Machine-learning estimates, not calculations

Task: estimate the ML-predicted r2SCAN+rVV10 result for V<sub>3</sub>Sb (100) on top of YCo<sub>5</sub> (10-10).
Answer: work of separation 4.5 J/m²

Task: estimate the ML-predicted r2SCAN+rVV10 result for Ag<sub>2</sub>F (01-11) on top of BaZnO<sub>2</sub> (01-12) (remark: this method failed a lab check: work of separation).
Answer: work of separation 1.23 J/m²